* rhombohedral CaMgSe<sub>2</sub> [R3m]: ML-HSE ε<sub>∞</sub> 5.06
* tetragonal Hg<sub>5</sub>In<sub>2</sub>S<sub>8</sub> [I-4m2]: ML-HSE ε<sub>∞</sub> 6.87
* triclinic ZnGaAlTe<sub>3</sub>Se [P1]: ML-r²SCAN and r²SCAN+rVV10 ε<sub>∞</sub> 7.75
* orthorhombic LiCuIn<sub>2</sub>Sn<sub>2</sub>S<sub>8</sub> [Imm2]: ML-HSE ε<sub>∞</sub> 6.53
* tetragonal Ag<sub>3</sub>GaSiO<sub>5</sub> [P4/n]: ML-r²SCAN and HSE06 ε<sub>∞</sub> 4.06
* tetragonal CsLiZnSe<sub>2</sub> [I-4m2]: ML-r²SCAN r2SCAN high-frequency relative permittivity 4.67
* orthorhombic Gd<sub>3</sub>NiO<sub>7</sub> [Pnma]: ML-HSE ε<sub>∞</sub> 6.10
* Sc2Si2O7 [Fd-3m]: ML-HSEsol ε<sub>∞</sub> 3.90
* monoclinic Na<sub>3</sub>Al<sub>5</sub>Cd<sub>6</sub>S<sub>14</sub> [P2<sub>1</sub>]: ML-r²SCAN r2SCAN high-frequency relative permittivity 4.67
* monoclinic KHgIBr<sub>2</sub> [P2<sub>1</sub>/m]: ML-HSE ε<sub>∞</sub> 3.58
* ScAl7O12 [Pc]: ML-r²SCANh ε<sub>∞</sub> 3.23
* Cs3Ga2Te9Au [C2221]: ML-HSE ε<sub>∞</sub> 7.65